Calculated results with some random noise added

wurtzite gallium mononitride (P63mc, #186), B-F pair (B_Ga–F_N)
functional: approximate HSE06
binding energy (positive if they attract) (Fermi level at mid-gap): 1.12 eV

cubic yttrium sesquioxide (Ia-3, #206), F-vacancy pair (F_O–V_Y)
functional: approximate HSE06
remark: at or just beyond a band edge in HSE06
transition level above valence band (-2/-4): 6.65 eV

4H-carborundum, Al-C pair (Al_Si–C_i)
functional: approximate HSE06
transition level above valence band (-1/-2): 3.27 eV

w-aluminium nitride, N vacancy (V_N)
functional: approximate HSE06
transition level above valence band (+1/0): 3.94 eV

hafnon (hafnium(IV) silicate), Ti-vacancy pair (Ti_Hf–V_Si)
functional: approximate HSE06
remark: Ti_Hf–v_Si can rearrange into a lower defect
transition level above valence band (-1/-3): 2.76 eV

rutile tin(IV) oxide, Zn-vacancy pair (Zn_Sn–V_O)
functional: approximate HSE06
transition level above valence band (+1/0): 0.73 eV

boron nitride (F-43m, #216), N vacancy (V_N)
functional: approximate HSE06
remark: v_N can rearrange into a lower defect
transition level above valence band (+2/+1): 0.87 eV

bixbyite diindium trioxide (Ia-3, #206), Zr-vacancy pair (Zr_In–V_O)
functional: approximate HSE06
binding energy (positive if they attract) (Zr_In(+1) + v_O(+1) → Zr_In–v_O(+2)): -0.6 eV